Calculated results with some random noise added

| Compound | System | Theory | Complex binding energy with E_F at the valence band's top [eV] |
|---|---|---|---|
| 3C-SiC | interstitial H directly beside O substituting for C | approximate HSE06 | -1.06 |